According to ML-r²SCAN+rVV10, a MgF2(110)/ScTe(10-10) stack (remark: this method failed a lab check) has a work of separation W_sep of 0.48 J/m².
At the ML-DFT-r2SCAN level, a film of TaB2 on ZnTe(110) shows an interface energy of 1.41 J/m².
According to ML-DFT-r2SCAN, the (211) facet of LiHf9Sc2Pt12 in Im-3m has a work function φ of 3.71 eV.
According to ML-r²SCAN+rVV10, Li2In8B2Te7P6S2 in R3 has a κL (avg., isotopically pure, 300 K, r2SCAN-BTE) of 2.20 W/mK.